## ScPb<sub>2</sub> (P6<sub>2</sub>22, No. 180), (0001) facet
ML-DFT (r2SCAN) results
work function: 3.76 eV